{"compound": "SrZnNiO3", "space_group": "No. 12", "method": "ML-r²SCAN shifted to the HSE06 gap", "birefringence at 589 nm": 0.108}
{"compound": "Rb2ThI2F4", "space_group": "No. 139", "method": "ML-r²SCAN shifted to the HSE06 gap + SOC", "birefringence at 589 nm": 0.164}
{"compound": "AgScO2", "space_group": "No. 122", "method": "ML-r²SCAN shifted to the HSE06 gap", "birefringence at 589 nm": 0.0219}
{"compound": "RbSnI2Br", "space_group": "Cm", "method": "ML-r²SCAN+rVV10 shifted to the HSE06 gap", "birefringence at 589 nm": 0.61}